Surrogate-model predictions

Compound & Symmetry & System & Theory & Remark & Result \\
\hline
4H-SiC & - & aluminum-fluorine pair (Al_{Si}–F_{i}) & ML-estimated HSE & - & binding energy ((Al_{Si}-F_{i})[0] formed from Al_{Si}[1-] + F_{i}[1+], > 0 is attractive) 1.04 eV \\
monoclinic ZrO2 & P21/c & Ba on Zr's site next to Ga on Zr's site & surrogate HSE & - & binding energy ((Ba_{Zr}-Ga_{Zr})[3-] formed from Ba_{Zr}[2-] + Ga_{Zr}[1-], > 0 is attractive) 0.41 eV \\
ordered Hf0.5Zr0.5O2 & Pc & zirconium-lithium pair (Zr_{O}–Li_{i}), an ordered alloy & ML-predicted HSE & shallow levels aren't counted & (0/1-) thermodynamic transition level above the valence band edge 4.68 eV \\
YOF & R-3m & Ca migration by the interstitial mechanism, rhombohedral, charge +2 & surrogate HSE & - & migration barrier 1.84 eV \\
tetragonal rutile SnO2 & - & nitrogen-yttrium pair (NO–YSn) & estimated HSE & - & binding energy ((N_{O}-Y_{Sn})[4+] formed from N_{O}[4+] + Y_{Sn}[0], > 0 is attractive) 2.4 eV \\
α-Al2O3 & R-3c & calcium-indium pair (CaAl–InAl) & ML-HSE & shallow levels aren't counted & (0/1-) thermodynamic transition level below the conduction band edge 7.02 eV \\
WSe2 & P63/mmc & Au_{i} migration, bulk 2H, q = +1 & surrogate r²SCAN & - & migration barrier 0.73 eV \\
wurtzite AlN & P63mc & cobalt-chromium pair (Co_{i}–Cr_{i}) & ML-predicted HSE & - & binding energy (Fermi level in the middle of the gap, > 0 is attractive) -0.11 eV \\